Estimates for ideal, clean interfaces

We ran surrogate r2SCAN+rVV10 on Mo2GaC(10-12) with a Lu(0001) overlayer and found that its work of separation W_sep is 3.78 J/m^2.

We ran surrogate r2SCAN+rVV10 on cubic ZrO2(111) with a KCl(100) overlayer and found that its work of separation W_sep is 0.35 J/m^2.

When P63/mmc Ti2AlC(0001) on P6/mmm FeSn(10-10) is calculated with surrogate r2SCAN+rVV10, the work of separation W_sep is 3.34 J/m^2.

We ran surrogate r2SCAN+rVV10 on WO3(001) with a RuAl(100) overlayer (remark: this method failed a lab check: work of separation) and found that its work of separation W_sep is 1.59 J/m^2.

We ran surrogate r2SCAN+rVV10 on Sr3P2O8(01-12) with a CsS(101) overlayer and found that its work of separation W_sep is 0.74 J/m^2.

We ran surrogate r2SCAN+rVV10 on Al(100) with a Co2MnGe(110) overlayer and found that its work of separation W_sep is 3.38 J/m^2.

When Ba3SnO(111) with a NbRu(101) overlayer is calculated with surrogate r2SCAN+rVV10, the work of separation W_sep is 2.15 J/m^2.

We ran surrogate r2SCAN+rVV10 on YB12(111) with a NbSi2(0001) overlayer and found that its work of separation W_sep is 4.4 J/m^2.

When SrIn2O4(100) with a NiAl(110) overlayer is calculated with surrogate r2SCAN+rVV10 (remark: this method failed a lab check: work of separation), the work of separation W_sep is 2.24 J/m^2.

When Nb2Se(100) with a LaNi2(111) overlayer is calculated with surrogate r2SCAN+rVV10, the work of separation W_sep is 1.95 J/m^2.

When KYS2(10-14) with a Nb(110) overlayer is calculated with surrogate r2SCAN+rVV10 (remark: this method failed a lab check: work of separation), the work of separation W_sep is 1.21 J/m^2.

When Pm-3m YPt3(100) on P4/nmm AgLaOS(102) is calculated with surrogate r2SCAN+rVV10 (remark: this method failed a lab check: work of separation), the work of separation W_sep is 1.87 J/m^2.